Machine-learning estimates, not calculations

Within ML-predicted HSE06, a nearest-neighbor pair of a manganese atom occupying a hafnium site and indium replacing a hafnium atom in monoclinic HfO2 (remark: shallow levels aren't counted) is found to have a transition level above valence band (0/-1) of 1.35 eV.
Within surrogate HSE06, Li substituting for Al adjacent to a single C interstitial in α-Al2O3 (remark: shallow levels aren't counted) is found to have a ε(-2/-4) referenced to the valence band edge of 6.26 eV.